* monoclinic PdMg₄Ga in C2/c: ML-DFT (r2SCAN) ρλ figure of merit along the worst transport axis 20.2 ×10⁻¹⁶ Ω m²
* LiPu2Ag5Br13 in P6/mmm: ML-r2SCAN+rVV10 ρλ figure of merit along the worst transport axis 313 ×10⁻¹⁶ Ω m²
* Zr5Cu8 in R-3m: ML-DFT (r2SCAN) ρλ figure of merit along the worst transport axis 21.8 ×10⁻¹⁶ Ω m²
* triclinic Cu₂Au₈Ge in P1: ML-DFT (r2SCAN) ρλ figure of merit along the worst transport axis 16.5 ×10⁻¹⁶ Ω m²
* Sr2IrCuSi in Aea2: ML-DFT (r2SCAN) ρλ figure of merit along the worst transport axis 72 ×10⁻¹⁶ Ω m²
* monoclinic Sc₃Te₆Ir₃Pd₆Rh₄ in C2: ML-DFT (r2SCAN) ρλ figure of merit along the worst transport axis 42.5 ×10⁻¹⁶ Ω m²
* tetragonal Sc₄Pd₅Al in P4/mmm: ML-DFT (r2SCAN) ρλ figure of merit along the worst transport axis 18.3 ×10⁻¹⁶ Ω m²
* CaTa2GeC in Cmcm: ML-DFT (r2SCAN) ρλ figure of merit along the worst transport axis 35.9 ×10⁻¹⁶ Ω m²